Surrogate-model predictions

[estimated HSE06] hafnon, HfSiO4, substitutional La on the Si site with the Te_O substitutional defect as its nearest neighbour (remark: shallow levels aren't counted): distance of the +3/+1 level below the conduction band = 5.45 eV
[ML-estimated HSE06] wurtzite AlN, carbon interstitial paired with an extra, interstitial carbon atom (remark: shallow levels aren't counted): transition level above valence band (+4/+2) = 0.14 eV
[surrogate HSE06] silicon, nearest-neighbor pair of an oxygen interstitial and an extra, interstitial chromium atom: binding energy, neutral complex from neutral partners = 0.55 eV
[ML-HSE06] zinc-blende GaP (F-43m), nearest-neighbour pair of Hf on the Ga sublattice and Hf at a site normally held by Ga: energy released by the reaction Hf_Ga(+1) + Hf_Ga(+1) → Hf_Ga–Hf_Ga(+2) = -0.29 eV
[ML-predicted HSE06] rutile GeO2, Li_i defect and As on the Ge sublattice on neighbouring sites: binding energy (positive if they attract) (between neutral defects) = 1.12 eV
[ML-HSE06] germanium, S substituting for Ge next to an extra, interstitial Li atom: energy released by the reaction S_Ge(0) + Li_i(+1) → S_Ge–Li_i(+1) = 0.61 eV
[estimated HSE06] h-BN, single Li atom replacing B as a nearest neighbour of Li occupying one B site: binding energy (positive if they attract) (Li_B(0) + Li_B(+1) → Li_B–Li_B(+1)) = 2.89 eV
[surrogate r2SCAN] polar orthorhombic HfO2, vacancy-assisted P on O sites (with V_O) [-1]: long-range migration barrier = 2.82 eV
[estimated HSE06] hexagonal La2O3, nearest-neighbour configuration of an extra Mn atom between lattice sites and Hf occupying one La site: binding energy for all-neutral constituents = 1.27 eV
[ML-estimated HSE06] In2O3, Ta_In with a neighbouring V_In, q = -1, bixbyite: activation energy for migration = 3.19 eV
[ML-estimated HSE06] theta-Al2O3, Nb substituting for Al next to an extra, interstitial C atom (remark: shallow levels aren't counted): ε(+4/+3) − E_V = 0.8 eV
[ML-estimated HSE06] wurtzite BeO, complex of one Cr atom in an interstitial position and the N_i defect at nearest-neighbour separation: fixed-charge binding energy (q = -3) = 1.36 eV
[ML-predicted HSE06] monoclinic ZrO2 (P21/c), Cd on Zr's site next to Cd on Zr's site (remark: shallow levels aren't counted): transition level below conduction band (+1/0) = 4.83 eV
[estimated HSE06] cubic Y2O3, Ag_Y-C_Y pair (remark: shallow levels aren't counted): location of ε(-1/-3) above the valence band edge = 4.53 eV
[ML-predicted r2SCAN] ZnSe (F-43m), migration of interstitial sulfur, zinc-blende, charge +1: migration barrier = 0.77 eV
[ML-estimated HSE06] Hf0.5Zr0.5O2 in hafnia's polar orthorhombic form, with Hf and Zr in alternate (001) planes, diffusing Si interstitials in charge state -2: kinetic barrier to long-range diffusion = 1.03 eV